Approximate values: calculated results with some random noise added.

Our approximate r2SCAN estimate of the conduction band step from GaN to In<sub>0.25</sub>Ga<sub>0.75</sub>N for the interface of In0.25Ga0.75N on GaN(0001) is about -0.6 eV.
For the conduction band step from Ge to Si<sub>0.5</sub>Ge<sub>0.5</sub> of the interface of Si0.5Ge0.5 on Ge(001) (remark: the alloy is an ordered stand-in), approximate r2SCAN yields 0.0 eV.
In the case of the interface of Al0.25Ga0.75N on GaN(0001), the conduction band step from GaN to Al<sub>0.25</sub>Ga<sub>0.75</sub>N from approximate HSE06 is about 0.4 eV.
When the interface between Al<sub>0.5</sub>Ga<sub>0.5</sub>As and the GaAs(001) substrate is treated with approximate r2SCAN, the conduction band step from GaAs to Al<sub>0.5</sub>Ga<sub>0.5</sub>As is about 0.4 eV.
Estimated conduction band step from GaN to AlN for the interface between AlN and the GaN(0001) substrate (approximate r2SCAN): about 1.45 eV.
Note on the interface of Si<sub>0.5</sub>Ge<sub>0.5</sub> grown on (001) germanium (remark: the alloy is an ordered stand-in): conduction band step from Ge to Si<sub>0.5</sub>Ge<sub>0.5</sub> with approximate HSE06 is -0.1 eV.
Within the approximate HSE06 approximation, the conduction band step from Ge to Si<sub>0.5</sub>Ge<sub>0.5</sub> for the interface of Si<sub>0.5</sub>Ge<sub>0.5</sub> grown on (001) germanium (remark: the alloy is an ordered stand-in) takes the value about -0.2 eV.
